Machine-learning estimates, not calculations

We ran ML-predicted HSE06 on lanthanum at the hafnium position next to beryllium at the silicon position (La_Hf–Be_Si) in hafnon (HfSiO4) and found that its association energy (EF at midgap, positive = bound) is -0.66 eV.

When the potassium interstitial next to potassium at the gallium position (K_i–K_Ga) in zinc-blende GaSb is calculated with surrogate HSE06, the association energy (neutral defects, positive = bound) is 1.02 eV.